Task: estimate the ML-HSE06 result for the (101) surface of SrAl4InHO9 (Pmna) (from the bulk band edges).
Answer: ionization energy 7.5 eV

Task: estimate the ML-r2SCAN result for the (100) facet of Ca$_3$BiN (Pm$\bar{3}$m, no. 221) (from the bulk band edges).
Answer: ionization energy 2.2 eV

Q: What does ML-HSE06 give for the (001) facet of Tl$_3$As$_2$Br$_9$ (Cm, no. 8) (from the bulk band edges)?
A: The ionization energy is 6.4 eV.

Task: estimate the ML-r2SCAN+rVV10 result for the (010) surface of ThS2 (Ibam) (from the bulk band edges).
Answer: ionization energy 6.2 eV

Task: estimate the ML-r2SCAN result for the (001) surface of InHg2AlS4 (I-42m) (from the bulk band edges).
Answer: ionization energy 5.5 eV

Q: What does ML-HSE06 give for the (110) facet of CdBeS$_2$ (I$\bar{4}$2d, no. 122) (from the bulk band edges)?
A: The ionization energy is 6.7 eV.

Q: What does ML-r2SCAN+U give for the (20$\bar{1}$) facet of NaScNiWO$_6$ (P2$_1$/m, no. 11) (from the bulk band edges)?
A: The ionization energy is 6.0 eV.

Task: estimate the ML-r2SCAN result for the (10$\bar{2}$) facet of DyO(OH) (P2$_1$/m, no. 11) (from the bulk band edges) (remark: 4f levels left out).
Answer: ionization energy 5.6 eV

Task: estimate the ML-HSE06 result for the (10$\bar{1}$) facet of RbZrS$_2$F (P2$_1$/m, no. 11) (from the bulk band edges).
Answer: ionization energy 5.8 eV

Q: What does ML-r2SCAN give for the (10$\bar{1}$1) facet of BSbP$_2$N$_2$ (P312, no. 149) (from the bulk band edges)?
A: The ionization energy is 5.0 eV.

Task: estimate the ML-HSE06 result for the (100) facet of Mg$_2$SnS$_4$ (Ama2, no. 40) (from the bulk band edges).
Answer: ionization energy 7.2 eV

Q: What does ML-r2SCAN give for the (010) facet of La$_{14}$Ti$_{12}$O$_{45}$ (P1, no. 1) (from the bulk band edges)?
A: The ionization energy is 6.0 eV.